Rough figures, taken from calculations and perturbed at random.

Result for 1L-PtS$_{2}$/1L-MoSTe, approximate r2SCAN+rVV10 with HSE06 band edges level, electron barrier from the lower sheet into the upper: -0.42 eV.
The electron barrier from the lower sheet into the upper that approximate r2SCAN+rVV10 with HSE06 band edges assigns to GaSe on MoSeS is about 0.88 eV.
The approximate r2SCAN+rVV10 with HSE06 band edges result for the electron barrier from the lower sheet into the upper of 1L-ZrSeS/1L-PtTeS is 0.76 eV.
Our approximate r2SCAN+rVV10 with HSE06 band edges estimate of the electron barrier from the lower sheet into the upper for 1L-Mg(OH)$_{2}$/1L-InSe is 2.94 eV.
For Mo0.25W0.75S2 on HfSSe, the electron barrier from the lower sheet into the upper expected from approximate r2SCAN+rVV10 with HSE06 band edges is 1.03 eV.
For the electron barrier from the lower sheet into the upper for Mo0.25W0.75Te2 on MoS2, the approximate r2SCAN+rVV10 with HSE06 band edges value is 0.17 eV.
For the electron barrier from the lower sheet into the upper for 1L-GaSe/1L-PtSeTe, the approximate r2SCAN+rVV10 with HSE06 band edges value is 0.15 eV.
Turning to 1L-PbI$_{2}$/1L-In2Se3-down, the approximate r2SCAN+rVV10 with HSE06 band edges electron barrier from the lower sheet into the upper amounts to -0.40 eV.
For 1L-PbI$_{2}$/1L-BiClTe, the electron barrier from the lower sheet into the upper at the approximate r2SCAN+rVV10 with HSE06 band edges level of theory is 0.2 eV.
The approximate r2SCAN+rVV10 with HSE06 band edges prediction for the electron barrier from the lower sheet into the upper of Cu2WS4 on PbFI is about 0.47 eV.
Based on approximate r2SCAN+rVV10 with HSE06 band edges, the electron barrier from the lower sheet into the upper for 1L-BiTeBr/1L-WSi$_{2}$N$_{4}$ is estimated at -2.35 eV.
The short answer is that the approximate r2SCAN+rVV10 with HSE06 band edges electron barrier from the lower sheet into the upper for 1L-WSTe/1L-PdS$_{2}$ is 1.51 eV.
The approximate r2SCAN+rVV10 with HSE06 band edges result for the electron barrier from the lower sheet into the upper of 1L-MoSi$_{2}$N$_{4}$/1L-MoSSe is about 0.04 eV.
For the electron barrier from the lower sheet into the upper for 1L-HfSSe/1L-Bi$_{2}$Te$_{2}$S, the approximate r2SCAN+rVV10 with HSE06 band edges value is about 0.15 eV.
We report the approximate r2SCAN+rVV10 with HSE06 band edges electron barrier from the lower sheet into the upper for 1L-CH/1L-In2Se3-tet as 2.87 eV.
Estimated electron barrier from the lower sheet into the upper for 1L-phosphorene/1L-MoSi$_{2}$N$_{4}$ (approximate r2SCAN+rVV10 with HSE06 band edges): about 0.14 eV.
